Neural-network predictions for real and hypothetical materials:

Task: estimate the ML-DD-RSH-CAM result for Re-site W in copper(II) perrhenate (CuRe2O8) in #2 (remark: further charges may be stable).
Answer: (0/−) charge transition level above the VBM 3.49 eV

Q: What does ML-r²SCAN with HSE06 band edges give for N on Te's site in FeTe2 in Pnnm (remark: further charges may be stable)?
A: The (0/−) charge transition level above the VBM is 0.63 eV.

Q: What does ML-HSE06 give for Zn-site Tm in ordered ZnTe0.5Se0.5 in #122 (remark: further charges may be stable; 4f levels left out)?
A: The (0/−) charge transition level above the VBM is 2.33 eV.

Task: estimate the ML-HSE06 result for La-site Fe in LaCOB (Ca4LaO(BO3)3) in #8 (remark: further charges may be stable).
Answer: (0/−) charge transition level above the VBM 2.85 eV